{"formula": "Li in Co at 800 K", "xc": "ML-r²SCAN", "ΔG_seg at grain boundaries [eV]": -0.23}
{"formula": "strontium in cobalt at 800 K", "xc": "ML-r²SCAN", "ΔG_seg at grain boundaries [eV]": -1.98}
{"formula": "bismuth in copper at 900 K", "xc": "ML-r²SCAN", "ΔG_seg at grain boundaries [eV]": -1.00}
{"formula": "chromium in titanium at 900 K", "xc": "ML-r²SCAN", "ΔG_seg at grain boundaries [eV]": -0.19}
{"formula": "thallium in nickel at 900 K", "xc": "ML-r²SCAN", "ΔG_seg at grain boundaries [eV]": -0.96}
{"formula": "Ba in Ag at 600 K", "xc": "ML-r²SCAN", "ΔG_seg at grain boundaries [eV]": -1.36}
{"formula": "Te solute in hcp Co at 850 K", "xc": "ML-r²SCAN", "ΔG_seg at grain boundaries [eV]": -0.75}
{"formula": "In in Mo at 550 K", "xc": "ML-r²SCAN", "ΔG_seg at grain boundaries [eV]": -0.94}